{"formula": "fcc Cu(111) deposited on trigonal SiO2(01-11), fit 3", "xc": "ML-r2SCAN+rVV10 with HSE06 band edges", "remark": "this method failed a lab check", "Ec − EF at the interface [eV]": 3.72}